Rough figures, taken from calculations and perturbed at random

With approximate HSE06, we obtain for C at a site normally held by Si with Ge substituting for Si as its nearest neighbour in alpha-quartz SiO2 a E_B (neutral) of -0.04 eV.

With approximate HSE06, we obtain for Hf substituting for In paired with an extra, interstitial O atom in crystalline InGaZnO4, with Ga and Zn ordered in rows a binding energy (positive if they attract) (Hf_In(+1) + O_i(+1) → Hf_In–O_i(+2)) of -0.11 eV.

With approximate HSE06, we obtain for the B_Si-Pt_Si complex in silicon a binding energy for B_Si(-1) + Pt_Si(+2) → B_Si–Pt_Si(+1) of 0.21 eV.

With approximate HSE06, we obtain for a nearest-neighbor pair of oxygen substituting for nitrogen and a fluorine atom occupying an oxygen site in orthorhombic Si2N2O a pair binding energy (F_O(-1) + O_N(+1) → F_O–O_N(0)) of 2.11 eV.

Calculations on the Ca_Al-Y_Al pair in wurtzite AlN with approximate HSE06 yield a binding energy for E_F pinned at the valence band's top of 0.19 eV.

Calculations on C on N's site next to interstitial H in wurtzite GaN with approximate HSE06 yield a binding energy (positive if they attract) (C_N(-1) + H_i(+1) → C_N–H_i(0)) of 1.04 eV.

With approximate HSE06, we obtain for a complex of S substituting for O and the Ga vacancy at nearest-neighbour separation in β-Ga2O3 (remark: S_O–v_Ga can rearrange into a lower defect; v_Ga can rearrange into a lower defect) a binding energy, neutral complex from neutral partners of 4.17 eV.

Calculations on the F-on-C substitution as a nearest neighbour of an extra N atom between lattice sites in 4H-SiC [P63mc] with approximate HSE06 (remark: F_C–N_i(+2) can rearrange into a lower defect; F_C–N_i can rearrange into a lower defect; N_i can rearrange into a lower defect) yield a complex binding energy for total charge +2 of 3.3 eV.

With approximate HSE06, we obtain for the nearest-neighbour pair of C occupying one O site and one Cu atom in an interstitial position in monoclinic HfO2 (remark: a level of C_O–Cu_i may be missing) a complex binding energy, C_O(-1) + Cu_i(+1) → C_O–Cu_i(0) of 2.11 eV.

Calculations on the nearest-neighbour pair of the Na-on-Cd substitution and the Cl-on-Te substitution in zinc-blende CdTe with approximate HSE06 yield a binding energy of the neutral pair of 2.24 eV.

With approximate HSE06, we obtain for the C_N-O_i pair in β-Si3N4 a neutral-state association energy of 1.88 eV.

Calculations on Sn occupying one In site adjacent to C at a site normally held by O in bixbyite In2O3 with approximate HSE06 (remark: C_O–Sn_In(+5) may not be converged; the host may rearrange around C_O(+4)) yield a binding energy of the pair in charge state +5 of -0.62 eV.

Calculations on F at a site normally held by O paired with a single F atom replacing O at nearest-neighbour distance in θ-Al2O3 with approximate HSE06 yield an energy gain upon F_O(-1) + F_O(+1) → F_O–F_O(0) of 0.82 eV.

With approximate HSE06, we obtain for N on O's site next to Y on Ge's site in α-quartz GeO2 [P3121] (remark: N_O–Y_Ge can rearrange into a lower defect; Y_Ge can rearrange into a lower defect) a charge-conserving binding energy for N_O(0) + Y_Ge(-1) → N_O–Y_Ge(-1) of -0.29 eV.

Calculations on the Be vacancy paired with the O vacancy in wurtzite BeO with approximate HSE06 yield a binding energy in the neutral charge state of 7.36 eV.

With approximate HSE06, we obtain for a nearest-neighbor pair of a hydrogen atom at an interstitial site and chlorine at a sulfur site in bulk 2H-MoS2 a binding energy of the neutral pair of 0.26 eV.

With approximate HSE06, we obtain for an O_i interstitial beside a Ge_La substitution in hexagonal La2O3 (remark: some electrons of Ge_La–O_i(-5) may be the host's own; the host may rearrange around Ge_La–O_i(-5)) a defect-pair binding energy for Ge_La(-3) + O_i(-2) → Ge_La–O_i(-5) of -0.27 eV.

Calculations on Cl substituting for O in the first coordination shell of an empty Zr lattice site in monoclinic ZrO2 with approximate HSE06 (remark: Cl_O–v_Zr(0) can rearrange into a lower defect; the host may rearrange around Cl_O–v_Zr(0); Cl_O–v_Zr can rearrange into a lower defect; the host may rearrange around v_Zr(0); v_Zr can rearrange into a lower defect) yield a binding energy (positive if they attract) (between neutral defects) of 5.27 eV.

Calculations on a Sb vacancy beside Te at a Sb site in cubic GaSb with approximate HSE06 (remark: Te_Sb–v_Sb can rearrange into a lower defect; v_Sb(-1) can rearrange into a lower defect; v_Sb can rearrange into a lower defect) yield a defect-pair binding energy for Te_Sb(+1) + v_Sb(-1) + 2 e⁻ → Te_Sb–v_Sb(-2) of 0.87 eV.

Calculations on P on Si's site next to interstitial F in zinc-blende SiGe (an ordered alloy) with approximate HSE06 (remark: P_Si–F_i(+2) can rearrange into a lower defect; P_Si(+1) can rearrange into a lower defect; F_i(+1) can rearrange into a lower defect; F_i can rearrange into a lower defect) yield a reaction energy gain for P_Si(+1) + F_i(+1) → P_Si–F_i(+2) of -0.18 eV.

With approximate HSE06, we obtain for Al at a site normally held by Ge as a nearest neighbour of Ga on the Ge sublattice in germanium (remark: Al_Ge–Ga_Ge(0) may not be converged) a neutral complex dissociation energy of 0.01 eV.

With approximate HSE06, we obtain for the nearest-neighbour pair of the Li-on-Zn substitution and a single N atom replacing Se in zinc-blende ZnSe a binding energy of the -1 complex of 0.46 eV.

Calculations on a complex of substitutional La on the Ca sublattice and a vacancy on the F site in CaF2 [Fm-3m] with approximate HSE06 (remark: La_Ca–v_F(+2) is lower with its parts further apart) yield a complex binding energy for total charge +2 of -0.97 eV.

With approximate HSE06, we obtain for a nearest-neighbor pair of a Nb_W substitution and N on the Se site in bulk 2H-WSe2 a binding energy (positive if they attract) (N_Se(0) + Nb_W(-1) + h⁺ → N_Se–Nb_W(0)) of 0.14 eV.

Calculations on the Cu_Zn-F_O complex in wurtzite ZnO [P63mc] with approximate HSE06 yield a binding energy for E_F pinned at the valence band's top of 0.2 eV.